## Mg$_2$Al$_2$Te$_2$Se$_3$ (P-3m1, #164), (0001) face
ML-r2SCAN+rVV10 results
ionization energy: 5.27 eV